At the ML-r2SCAN meta-GGA level, the nickel metavanadate (010) surface [Pbcn] shows an ionization energy of 7.87 eV.

According to ML-r2SCAN meta-GGA, the CsCd2InTe4 (102) surface [I-42m] has an ionization energy of 5.07 eV.

According to ML-r2SCAN meta-GGA, the FrNbN2 (102) surface [Pbca] has an ionization energy of 2.54 eV.

According to ML-r2SCAN+rVV10, the LiIn2AsS2 (101) surface [I-4m2] has an ionization energy of 5.48 eV.

At the ML-r2SCAN meta-GGA level, the (110) surface of Y2ReO5 [I4/m] shows an ionization energy of 4.24 eV.

According to ML-r2SCAN+rVV10, the (010) surface of Zn2Sc2O5 [Pbcn] has an ionization energy of 6.10 eV.

At the ML-r2SCAN meta-GGA level, the K4CdAsP (010) surface [Cm] shows an ionization energy of 2.39 eV.

At the ML-r2SCAN meta-GGA level, the (1-11) surface of K4Rb2Li3V3Se12 [P-1] shows an ionization energy of 4.70 eV.

At the ML-r2SCAN+rVV10 level, the (51-1) surface of KMg2PTe [C2/m] shows an ionization energy of 4.28 eV.

At the ML-r2SCAN meta-GGA level, the K2PbTe2 (100) surface [Cmc21] shows an ionization energy of 4.41 eV.

At the ML-r2SCAN meta-GGA level, the SnAs2 (041) surface [Pbam] shows an ionization energy of 5.13 eV.

According to ML-r2SCAN+rVV10, the Cs2LiAlP2 (010) surface [Ibam] has an ionization energy of 1.35 eV.